Formula & Functional & Remark & Result \\
\hline
BaTiO3/Ca0.5Pb0.5SnO3 heterostructure, (001) orientation, at the in-plane lattice constant of Ba0.5Pb0.5Hf0.5Ti0.5O3 & an ML model of a dielectric-dependent hybrid with spin–orbit coupling & this method failed a lab check & valence-band offset (BaTiO3 minus Ca0.5Pb0.5SnO3) -0.29 eV \\
CaZr0.75Ti0.25O3/Sr0.5Pb0.5ZrO3 heterostructure, (001) orientation, at the in-plane lattice constant of LaAl0.75In0.25O3 & an ML model of a dielectric-dependent hybrid with spin–orbit coupling & this method failed a lab check & valence-band offset (CaZr0.75Ti0.25O3 minus Sr0.5Pb0.5ZrO3) -1.34 eV \\
AgSbO3/Sr0.5Pb0.5TiO3 heterostructure, (001) orientation, at the in-plane lattice constant of LaScO3 & an ML model of a dielectric-dependent hybrid with spin–orbit coupling & this method failed a lab check & valence-band offset (AgSbO3 minus Sr0.5Pb0.5TiO3) -0.33 eV \\
SrZr0.5Ti0.5O3/Sr0.5Pb0.5TiO3 on KNb0.75Sb0.25O3(001) & an ML model of a dielectric-dependent hybrid with spin–orbit coupling & this method failed a lab check & valence-band offset (SrZr0.5Ti0.5O3 minus Sr0.5Pb0.5TiO3) -1.21 eV \\
Ba0.5Sr0.5ZrO3/SrSnO3 heterostructure, (001) orientation, at the in-plane lattice constant of CaHf0.25Sn0.75O3 & an ML model of a dielectric-dependent hybrid with spin–orbit coupling & this method failed a lab check & valence-band offset (Ba0.5Sr0.5ZrO3 minus SrSnO3) 0.30 eV \\
Ba0.5Pb0.5HfO3/SrSnO3 heterostructure, (001) orientation, at the in-plane lattice constant of Ba0.5Pb0.5HfO3 & an ML model of a dielectric-dependent hybrid with spin–orbit coupling & this method failed a lab check & valence-band offset (Ba0.5Pb0.5HfO3 minus SrSnO3) 0.92 eV \\
KTa0.25Sb0.75O3/AgNbO3 heterostructure, (001) orientation, at the in-plane lattice constant of SrTiO3 & an ML model of a dielectric-dependent hybrid with spin–orbit coupling & this method failed a lab check & valence-band offset (KTa0.25Sb0.75O3 minus AgNbO3) -1.50 eV \\
PbTiO3/Ba0.5Pb0.5TiO3 heterostructure, (001) orientation, at the in-plane lattice constant of KTaO3 & an ML model of a dielectric-dependent hybrid with spin–orbit coupling & this method failed a lab check & valence-band offset (PbTiO3 minus Ba0.5Pb0.5TiO3) 0.25 eV \\